Output of a DFT surrogate for possibly hypothetical materials

Calculations on amorphous SiO2/HfO2 with an oxide layer of 75% Te and 25% La with ML-r2SCAN (remark: a learned potential made the glass; this method failed a lab check; the HfO2 is largely crystalline) yield a ΔVt of -0.73 V.
Calculations on hexagonal Sr3Ta6Si4O26 (10-10) in P-62m (from the bulk band edges) with ML-HSE06 yield a valence band maximum below the vacuum level of 8.9 eV.
Calculations on a-As28Ga43Se29 with ML-r²SCAN with HSE06's shift (remark: a learned potential made the glass; this method failed a lab check) yield an estimated optical band gap Eg from the Tauc plot of 1.2 eV.
Calculations on CoSi on ZnO(10-10) with ML-r2SCAN yield a γ_int of 1.6 J/m^2.
With ML-r²SCAN+rVV10, we obtain for Tl(0001)/monolayer h-BN a work of separation without relaxation of 0.3 J/m^2.
With ML-r2SCAN, we obtain for amorphous Co48Nb22Sn30 alloy (remark: a learned potential made the glass; the modulus is about 15% above a fully relaxed glass's) an elastic modulus (E) of 106 GPa.
Calculations on a-Ge22In15S63 with ML-r²SCAN with HSE06's shift (remark: a learned potential made the glass; this method failed a lab check) yield an estimated optical band gap Eg from the Tauc plot of 2.2 eV.
Calculations on monoclinic NH4RbPO3F in P2_1/c with ML-r²SCAN+rVV10 (remark: without LO-TO splitting) yield a top zone-centre optical mode of 3389 cm^-1.
With ML-r2SCAN, we obtain for monoclinic SrMo2O4(VO4)2 in P2_1/c an ε∞ of 4.3.
Calculations on a-Y0.49Sc0.29Si0.22O1.61 with ML-r2SCAN (remark: a learned potential made the glass) yield a formation energy of -3.5 eV per atom.
With ML-r2SCAN, we obtain for rhombohedral Nb2CrZr3 in R-3m an E_form of 0.1 eV per atom.
With ML-HSE06, we obtain for monoclinic LaCdF5 in C2/c an ε∞ of 2.2.
Calculations on Li3La3Cu2O8 in R-3 with ML-r2SCAN yield a CBM effective mass of 5 mₑ.
Calculations on orthorhombic ZrNiY (201) in Pnma with an ML model of the study of adsorption in HSE06+D4 (starting from r²SCAN's structures) yield a HSE06-D4 adsorption energy of OH of -2.7 eV.
Calculations on amorphous B73Te22Ge5 oxide with ML-r2SCAN (remark: a learned potential made the glass) yield a DC dielectric constant of 6.8.
With ML-r²SCANh, we obtain for double perovskite Ca3TeO6 a static dielectric constant ε0 of 14.